Note: every value here is a machine-learned estimate of the named method's result; none was calculated or measured. Some random noise has been added.

In the ML-estimated r2SCAN description of Ta(110) deposited over O at an areal density of 12.0 nm^-2 on molybdenum disilicide-type MoSi2(001) (remark: not checked against measurements), the work of separation (relaxed separated slabs minus the joined interface, per unit area, with the impurity on its preferred side) is about 1.3 J/m².
Here the defect-defect binding energy for the nearest-neighbour pair of the Sc_Cd substitutional defect and a single Mn interstitial in CdTe (remark: all defects neutral) is given by ML-estimated HSE06 as about 1.12 eV.
With ML-estimated HSE06, the pair dissociation energy (energy needed to split the neutral pair into isolated neutral defects) for interstitial Pd and one B atom in place of a host Ti atom side by side in TiO2 (I41/amd) is 3.38 eV.
Method: ML-estimated HSE06; property: vacancy-dopant cluster binding energy (amount by which the neutral cluster lies below all its isolated neutral parts); structure: the Se2GaV cluster in Ge; value: 4.94 eV.
The entry for the Ag(111)-on-rutile-type TiO2(110) interface carrying 9.6e14 Mg atoms per square centimetre (remark: not checked against measurements) records the ML-estimated r2SCAN relaxed separation work as about 1.88 J/m2.
Here the relaxed separation work (lower of the values for leaving the impurity on the film or on the substrate) for a layer of Nb(110) on a substrate of FeB-type HfSi(210) with 14.1 atoms/nm² of Zr sandwiched between them (remark: this method has passed no lab check, and failed one on pairs that react) is given by ML-estimated r2SCAN+rVV10 as 3.3 J/m².
The ML-estimated HSE06 prediction for the pair binding energy of Se occupying one S site and Fe at a site normally held by Mo in adjacent positions in the bulk 2H-MoS2 lattice (remark: all defects neutral) is about 0.48 eV.
According to ML-estimated HSE06, the pair dissociation energy (energy needed to split the neutral pair into isolated neutral defects) for one Y atom in place of a host Zn atom directly beside the C-on-O substitution in ZnO equals 1.3 eV.
In the case of a single Li interstitial bound to the vacancy-dopant cluster Te4V in germanium, the sequential binding energy (energy with which the preformed neutral cluster holds one further neutral interstitial) from ML-estimated HSE06 is 0.9 eV.
Property: bulk-to-interface segregation energy; system: Bi on Ge(001) with a substitutional B atom at the interface (remark: an idealized interface); ML-estimated r2SCAN value: 0.05 eV.
According to ML-estimated r2SCAN, the solute segregation energy (energy with the dopant at its preferred interface site less that with it in the semiconductor) for the HfGe2/Si(001) heterointerface hosting Se on the Si sublattice (remark: an idealized interface) equals -2.48 eV.
[ML-estimated r2SCAN+rVV10] The relaxed work of separation (cost per unit area of detaching the film, with the impurity on the more favourable face) for the Fe(110)/delafossite-type PdCoO2(01-12) junction incorporating 10.4 O atoms per square nanometre (remark: this method has passed no lab check, and failed one on pairs that react) is 1.06 J/m2.
In ML-estimated r2SCAN, the relaxed film-substrate work of separation associated with an interface holding Cl impurities at 4.5e14 cm⁻² between NiAl(110) and ZrC(001) (rock salt structure) (remark: not checked against measurements) is 0.4 J/m2.
The ML-estimated HSE06 functional places the defect-defect binding energy for tetragonal SrTiO3 containing a vacant Sr site and a single La atom replacing Ti as nearest neighbours (remark: all defects neutral) at 0.0 eV.
The pair binding energy (energy of the isolated neutral defects minus that of the neutral pair) for a defect pair in bulk hexagonal BN with the S interstitial next to the Pd-on-B substitution, according to ML-estimated HSE06, is about 2.1 eV.
Q: What is the ML-estimated r2SCAN best-site segregation energy for Mo3Si on Si(110) with an interstitial Ni atom at the interface (remark: an idealized interface)? A: -1.9 eV.
